1L WSSe (Se side down)/Ti2CCl2 interface / ML-r2SCAN+rVV10 / work of adhesion W_adh for rigid separation: 0.29 J m-2
1L Bi2Te3/Sc(0001) interface / ML-r2SCAN+rVV10 / work of adhesion W_adh for rigid separation: 3.70 J m-2
1L GaSe/Ca2N interface / ML-r2SCAN+rVV10 / work of adhesion W_adh for rigid separation: 1.47 J m-2
monolayer ZrS3 on NiSi2(110) / ML-r2SCAN+rVV10 / work of adhesion W_adh for rigid separation: 0.43 J m-2
1L MoSe2/TaN(110) interface / ML-r2SCAN+rVV10 / work of adhesion W_adh for rigid separation: 1.43 J m-2
1L GaSe/Y(0001) interface / ML-r2SCAN+rVV10 / work of adhesion W_adh for rigid separation: 4.73 J m-2
1L PdS2/PtTe interface / ML-r2SCAN+rVV10 / work of adhesion W_adh for rigid separation: 0.32 J m-2
1L SnS2/Ni(100) interface / ML-r2SCAN+rVV10 / work of adhesion W_adh for rigid separation: 5.74 J m-2
1L HfS2/Ir(111) interface / ML-r2SCAN+rVV10 / work of adhesion W_adh for rigid separation: 1.37 J m-2
1L HfSe2/Y(10-10) interface / ML-r2SCAN+rVV10 / work of adhesion W_adh for rigid separation: 2.08 J m-2
1L PtTe2/Os(10-10) interface / ML-r2SCAN+rVV10 / work of adhesion W_adh for rigid separation: 2.29 J m-2
monolayer MoTe2 on Bi(01-12) / ML-r2SCAN+rVV10 / work of adhesion W_adh for rigid separation: 0.36 J m-2
monolayer BiOCl on Sb(0001) / ML-r2SCAN+rVV10 / work of adhesion W_adh for rigid separation: 0.24 J m-2
1L SnS/Ta2Se interface / ML-r2SCAN+rVV10 / work of adhesion W_adh for rigid separation: 0.34 J m-2
monolayer PtSe2 on Pd(111) / ML-r2SCAN+rVV10 / work of adhesion W_adh for rigid separation: 1.69 J m-2
1L Bi2Se3/Au(100) interface / ML-r2SCAN+rVV10 / work of adhesion W_adh for rigid separation: 0.76 J m-2